| compound | method | GB segregation free energy [eV] |
|---|---|---|
| Ge solute in hcp Co at 750 K | ML-DFT (r2SCAN) | -0.28 |
| Li solute in Cu at 750 K | ML-DFT (r2SCAN) | -0.23 |
| Ir solute in Pt at 650 K | ML-DFT (r2SCAN) | 0.05 |
| Br solute in Mo at 900 K | ML-DFT (r2SCAN) | -1.69 |
| I in Ni at 850 K | ML-DFT (r2SCAN) | -1.30 |
| Cd solute in Co at 400 K | ML-DFT (r2SCAN) | -0.68 |
| Hg in Cu at 600 K | ML-DFT (r2SCAN) | -0.53 |
| Zr solute in Ni at 850 K | ML-DFT (r2SCAN) | -1.11 |
| B solute in Pd at 650 K | ML-DFT (r2SCAN) | -0.32 |
| Re solute in Al at 700 K | ML-DFT (r2SCAN) | -0.29 |
| H solute in Pd at 600 K | ML-DFT (r2SCAN) | -0.12 |
| Rh solute in Pd at 550 K | ML-DFT (r2SCAN) | -0.11 |
| Ru solute in Al at 650 K | ML-DFT (r2SCAN) | -0.48 |
| Na solute in Au at 600 K | ML-DFT (r2SCAN) | -0.24 |
| Tc in Ti at 900 K | ML-DFT (r2SCAN) | -0.44 |
| Ga solute in Cu at 700 K | ML-DFT (r2SCAN) | -0.22 |
| Mn in Ni at 500 K | ML-DFT (r2SCAN) | -0.22 |
| Ti in Mo at 700 K | ML-DFT (r2SCAN) | -0.10 |
| Li solute in W at 400 K | ML-DFT (r2SCAN) | -0.85 |
| Sc in Pd at 550 K | ML-DFT (r2SCAN) | -0.08 |
| Au solute in Ni at 750 K | ML-DFT (r2SCAN) | -0.60 |
| O solute in Al at 900 K | ML-DFT (r2SCAN) | -0.29 |
| S solute in Ni at 850 K | ML-DFT (r2SCAN) | -1.20 |
| Li solute in W at 600 K | ML-DFT (r2SCAN) | -0.83 |